Surrogate-model predictions

* 4H-SiC (space group P63mc), Te on Si's site next to a vacancy of Si: ML-predicted HSE06 pair binding energy (> 0 is attractive) for (Te_Si–V_Si)⁻¹ from Te_Si⁰ + V_Si⁻¹ 2.75 eV